Surrogate-model predictions

{"compound": "diamond cubic Si", "space_group": "Fd-3m", "system": "complex of an interstitial C atom and a single P atom replacing Si at nearest-neighbour separation", "method": "ML-HSE06", "remark": "shallow levels aren't counted", "thermodynamic +1/0 level above the valence band [eV]": 0.57}